Approximate values from a learned model for known or invented materials (not calculations)

[ML-r²SCAN+U shifted to the HSE06 gap] BaNi₄O₈ (space group R3̄m, no. 166): refractive index at 589 nm = 2.7
[ML-r²SCAN+rVV10 shifted to the HSE06 gap] K₂NaCl₄ (space group P4/mmm, no. 123): refractive index at 589 nm = 1.7
[ML-r²SCAN+rVV10 shifted to the HSE06 gap] C₁₅H₁₃ClN₂O (space group P2₁, no. 4): refractive index at 589 nm = 1.9
[ML-r²SCAN+rVV10 shifted to the HSE06 gap] Tl₂MnHf₂Se₆ (space group C2/m, no. 12): refractive index at 589 nm = 3.6